Compound  Symmetry  Method  Surface energy σ [J m-2]
CrFeB$_2$(1 0 2) surface  Pmc2$_1$  ML-r2SCAN  2.65
VCo$_2$(11$\bar{2}$2) surface  P6$_4$22  ML-r2SCAN+rVV10  3.05